# Predictions of a model fitted to DFT for known or invented materials (not simulated directly)

When RbS₂IO₈ (C2/m) is calculated with ML-r2SCAN shifted to the HSE06 gap, the refractive index at 589 nm is 1.78.
We ran ML-r2SCAN+U shifted to the HSE06 gap on ReSrBr₆ (Fm3̄m) and found that its refractive index at 589 nm is 2.04.
We ran ML-r2SCAN shifted to the HSE06 gap on calcium hexafluorotitanate (CaTiF₆) (Fm3̄m) and found that its refractive index at 589 nm is 1.44.
When ScZn₂NaF₈ (I422) is calculated with ML-r2SCAN shifted to the HSE06 gap, the refractive index at 589 nm is 1.50.
We ran ML-r2SCAN+rVV10 shifted to the HSE06 gap on TmNaK₂Br₆ (Fm3̄m) and found that its refractive index at 589 nm is 1.76.
We ran ML-r2SCAN+rVV10 shifted to the HSE06 gap on FeB₆H₆C₃O₈ (P1̄) and found that its refractive index at 589 nm is 1.68.
We ran ML-r2SCAN+rVV10 shifted to the HSE06 gap on AuK₂Cs₆Fr₂Br₁₅ (I4/mmm) and found that its refractive index at 589 nm is 1.89.
When C₃₂H₃₄Cl₄O₆Re₂ (P1̄) is calculated with ML-r2SCAN+rVV10 shifted to the HSE06 gap, the refractive index at 589 nm is 1.89.
When Bi₁₁O₂₀V (P1) is calculated with ML-r2SCAN shifted to the HSE06 gap, the refractive index at 589 nm is 2.38.
When SnCrCsCl₆ (P312) is calculated with ML-r2SCAN+U+rVV10 shifted to the HSE06 gap, the refractive index at 589 nm is 1.87.
We ran ML-r2SCAN shifted to the HSE06 gap on VRh₃Na₄S₈ (R3̄m) and found that its refractive index at 589 nm is 3.13.
We ran ML-r2SCAN+rVV10 shifted to the HSE06 gap on AlGa₂AsS₃ (Cm) and found that its refractive index at 589 nm is 2.67.